Estimates, from a fitted model

For each compound: ML-estimated band gap [eV]; ML-estimated melting temperature T_m [K]; ML-estimated atomic volume [Å³/atom]; ML-estimated enthalpy of formation ΔH_f [eV per atom]
Ag2ZrF2(SeS3)2 = 1.76 720 21.5 -0.86
SrBeSnSe4 = 2.11 1200 26.5 -1.10
Co0.4Mg0.6F2 = 5.41 1400 11.26 -3.24
Nb2Tl4O11 = 2.45 1400 12.96 -1.65
Eu2ZnSi2Se6O = 2.26 1300 24.8 -1.51
Si0.74Sn0.26O2 = 5.82 1600 12.40 -2.79
Ag0.04Ge0.96S2 = 2.94 1000 24.6 -0.42
Sn0.01Si0.99 (Ia-3) = 0.30 1300 19.00 0.02
rhombohedral AgPrO2 (R-3m) = 3.32 2000 18.57 -2.35
Rb2.2Cs0.8As = 0.76 830 39.9 -0.45
Ni2Mo2.7Re0.3O8 = 1.36 1500 10.55 -1.74
Bi2I0.94Cl0.06BrO2 = 1.83 910 22.6 -1.10
In0.91Ga0.09N = 1.10 1600 15.03 -0.14
SrINO2 = 3.50 880 20.2 -1.38
MgAg2SiS4 = 3.27 1200 21.3 -0.81
Cd0.78Hg0.22Te (F-43m) = 0.79 1200 33.5 -0.42
trigonal Cu(NaO)2 (P-3m1) = 1.73 1200 12.78 -1.36
Al0.8In0.2As0.75Sb0.25 = 1.70 1400 25.1 -0.44
KDyGeS4 = 3.10 1300 25.2 -1.46
Ag2FeGeSe4 = 1.26 960 24.2 -0.29
cubic Tb0.02Te0.48PbS0.15F0.35 (Fm-3m) = 0.61 1000 27.5 -0.87
Cs2MgSi3Se8 = 2.90 950 30.3 -1.02
Li2SnPbS4 = 1.97 1100 21.6 -0.90
CsIn5Cd4S12 = 2.40 1200 24.5 -0.83
AgCd2GaSe4 = 1.44 1200 26.2 -0.60
Ag8GeS1.5Se4.5 = 0.85 1100 21.7 -0.20
tetragonal Cu2ZnSn0.23Ge0.77S4 (I-4) = 1.97 1300 19.01 -0.59
PPtRh3S5 = 1.08 1300 16.45 -0.54
GdMn3F15 = 3.17 690 13.55 -2.80
Mg0.94Mn0.06Te = 3.27 1400 31.9 -1.04
trigonal Ba3Ta1.98Nb0.02ZnO9 (P-3m1) = 4.28 2100 13.71 -3.16
Zn1.45Cd1.55P2 = 0.97 1200 20.5 -0.28